Learned estimates of DFT results for real and hypothetical materials (not first-principles results).

Compound  Functional  Interface energy [J/m2]
CdZnTe<sub>2</sub> (001) covered by titanium hydride  ML-DFT-r2SCAN  0.9
gallium arsenide (001) covered by ScIr<sub>2</sub>  ML-DFT-r2SCAN  0.4
zinc selenide (001) covered by ZrNi<sub>2</sub>Ga  ML-DFT-r2SCAN  0.0
gallium arsenide (110) covered by VNi<sub>2</sub>  ML-DFT-r2SCAN  1.0
gallium nitride (10-10) covered by zinc  ML-DFT-r2SCAN  1.2
ErAu2 on InGaP2(001)  ML-DFT-r2SCAN  0.2
Rh2Ge on AlN(0001)  ML-DFT-r2SCAN  2.2
Ga<sub>2</sub>AsP (110) covered by niobium diboride  ML-DFT-r2SCAN  1.2
Cd<sub>2</sub>SeTe (001) covered by Ti<sub>2</sub>Ga  ML-DFT-r2SCAN  0.2
aluminum nitride (10-10) covered by Hf<sub>5</sub>Si<sub>3</sub>  ML-DFT-r2SCAN  2.1
PtSn4 on AlSb(001)  ML-DFT-r2SCAN  0.4
zinc sulfide (001) covered by Er<sub>3</sub>Si<sub>5</sub>  ML-DFT-r2SCAN  -0.6
Hf2Pd on ZnS(110)  ML-DFT-r2SCAN  0.0
zinc selenide (001) covered by dizirconium silicide  ML-DFT-r2SCAN  0.0
silicon (111) covered by Ti<sub>3</sub>Ga  ML-DFT-r2SCAN  0.0
Be4B on H-terminated diamond(111)  ML-DFT-r2SCAN  0.6
diamond (001) covered by Y<sub>2</sub>Au  ML-DFT-r2SCAN  2.9
Cu2Sb on InAlAs2(110)  ML-DFT-r2SCAN  0.6
germanium (111) covered by titanium diboride  ML-DFT-r2SCAN  2.2
ZrSi on GaAs(110)  ML-DFT-r2SCAN  0.6
AlGaAs<sub>2</sub> (110) covered by NbGa<sub>3</sub>  ML-DFT-r2SCAN  1.2
silicon (111) covered by ScPd  ML-DFT-r2SCAN  0.1
silicon (001) covered by Nb<sub>3</sub>Ga  ML-DFT-r2SCAN  0.3
N-terminated diamond (001) covered by Ni<sub>2</sub>In  ML-DFT-r2SCAN  3.3